Throughout this document, values are a machine-learned model's estimates of what the named functional would produce, not calculations or measurements. Some random noise has been added.

For the impurity-modified work of separation of an overlayer of Nb (110) on MgO (001) with 5.7e14 H atoms per square centimetre at the buried interface (remark: not checked against measurements), ML-predicted r²SCAN yields 0.3 J m-2.
Using ML-predicted r²SCAN, we find that the segregation energy (dopant energy at the best interface site minus that inside the semiconductor) for a single Mo interstitial at the boundary between Si (001) and a film of V₃Ge (remark: an idealized interface) is -2.6 eV.
With exchange and correlation described by ML-predicted r2SCAN+rVV10, the relaxed separation energy per unit area for Ru (0001) in contact with PbO (001) across an interface containing 1/3 ML of O (remark: this method failed a lab check: a work of adhesion's change between two substrates) is 0.74 J m-2.
According to ML-predicted r2SCAN+rVV10, the work of separation (relaxed separated slabs minus the joined interface, per unit area, with the impurity on its preferred side) for Al (111) deposited over Si at 1/3 monolayer coverage on AlF₃ (011̄2) (remark: this method failed a lab check: a work of adhesion's change between two substrates) equals 0.6 J m-2.
Next is a complex of a Br dopant on a N site and a vanadium dopant on a Ga site in wurtzite gallium nitride (P6_3mc), where ML-predicted HSE06 puts the association energy for neutral defects (positive = bound) at about 0.7 eV.
The ML-predicted HSE06 result for the complex binding energy for neutral pair from neutral constituents (isolated defects minus complex) of the Ru_Ge–C_Ge complex in α-germanium is 0.3 eV.
The ML-predicted HSE06 number for the E_bind (neutral pair from neutral constituents, > 0 is attractive) of bromine on the arsenic site neighboring silver on the indium site in CuAu-type InGaAs2 (compositionally ordered alloy) is 1.8 eV.
Checked the ML-predicted HSE06 neutral-interstitial binding energy for an extra C atom between lattice sites bound to the vacancy-dopant cluster S4V in diamond cubic Si (Fd-3m) and got about 0.7 eV.
Applied to Cu (111) on β-gallia-type Ga₂O₃ (010) with a sheet density of 1.3e15 O atoms per cm² trapped beneath the film (remark: this method failed a lab check: a work of adhesion's change between two substrates), ML-predicted r2SCAN+rVV10 gives the interfacial work of separation (both surfaces relaxed, impurity retained by the one that binds it more strongly) as 0.9 J m-2.
